Estimated by a model fitted to DFT

| compound | theory | remark | result |
|---|---|---|---|
| HfO2(−111) (baddeleyite type) covered by K(110) | ML-estimated r2SCAN+rVV10 | this method failed a lab check: a work of adhesion's change between two substrates | work of interfacial separation per unit area 0.6 J/m2 |
| R-3m PtCoO2(0001) on top of P63/mmc Na3As(0001) | ML-estimated r2SCAN+rVV10 | this method failed a lab check: work of separation | interface separation energy 2.8 J/m2 |
| Ccce AuSn4(010) on Pnma TiB(001) | ML-estimated r2SCAN+rVV10 | - | interface separation energy 2.8 J/m2 |
| R-3 BiI3(01-12) on top of R-3m Sb2Te3(0001) | ML-estimated r2SCAN+rVV10 | - | interface separation energy 0.2 J/m2 |